ML-r²SCAN predicts that ZrTiIr2Sb2 (space group Pm) has a predicted gap slope with log volume of -0.5 eV. ML-r²SCAN gives SnMoB (space group Cmcm) a width of hyperbolic range of 0.02 eV.